Estimates, from a fitted model

Columns: ML-estimated electrical resistivity [μΩ cm]; ML-estimated shear modulus μ [GPa]
CrOPY | 900 49.7
CrN3Nb4 | 58 150
Yb5Cu3 (I4/mcm) | 40 13.8
BaCr2Sb2 | 110 23.8
CGa2Ge2Pd | 58 44.4
Al4CuGe2Sm (R-3m, #166) | 45 52
Au2CNi2Y | 52 49.3
Ta2CeB2C | 52 123
CoFeGeRh | 24 66
AuIrTm | 77 58
As2BaCoCu | 67 35.0
Pr2Rh2As | 80 31.9
B2CErIr2 (I4/mmm, #139) | 65 79
Fe2Ga2Pr | 120 40.1
OY3 | 130 41.2
LaRhGe4Si2 | 77 46.4